Estimated by a model fitted to DFT

Within surrogate r²SCAN+rVV10, TaIr3(100) on top of Hf2Si(211) is found to have a work of separation W_sep of 5.7 J m⁻².
Within surrogate r²SCAN+rVV10, AcH2(110) on top of TmMg(100) is found to have a work of separation W_sep of 1.6 J m⁻².
P-4m2 AlInAs2(001) [zincblende (100)] on F-43m CuI(100) was studied in surrogate r²SCAN+rVV10, where its work of separation W_sep equals 1.1 J m⁻².
Within surrogate r²SCAN+rVV10, Li3Sb(110) on top of Ca3PN(110) is found to have a work of separation W_sep of 0.8 J m⁻².